Estimates, from a fitted model

Each compound, then its ML-estimated formation enthalpy [eV/atom]
Eu1 F1 O1 | -3.8
Br1 Ga1 O1 (Pmmn, no. 59) | -1.7
Ag5 Ga1 Se12 | -0.18
Cs3 H7 Si1 | -0.27
Cs2PtI2Br4 (I4/mmm) | -1.1
Sn3Ru | -0.18
Cd1 Fe2 | 0.14
Al2 Bi3 O17 P3 Si1 | -2.4
Mg2 Nb2 O7 | -3.0
Ba3Si2O7 (P21/c) | -3.4
Hf1 S1 (P6₃/mmc, no. 194) | -1.6
Cs1 Cu2 Te2 | -0.53
Ag1 Ga3 O5 | -1.9
Fe3 O6 Tm1 (R-3, no. 148) | -2.3
F4 Pr1 Rb1 | -4.0
Cr7 O22 Rb2 | -1.7
P3 Sb1 | -0.03
Fe1 Pt1 Ti2 | -0.60
Sr3 Zn2 | -0.16
Sr2SnMoO6 | -2.6
Li6 O16 Se3 Si2 | -2.0
Ce1 O6 Zr2 | -3.7
Mg3 Y1 | -0.14
NbB₀.₀₇N₀.₉₃ | -1.1
Br6 Cs2 Pb1 | -1.4
O7 Y2 Zr2 | -3.8
SrH4SO6 (C2/c) | -1.8
Pr1 Si3 | -0.50
La12 O27 W2 Zn3 | -3.3
Cl1 O1 Sc1 | -3.3
Ca5 Yb1 | -0.03
NaTlTe2 | -0.52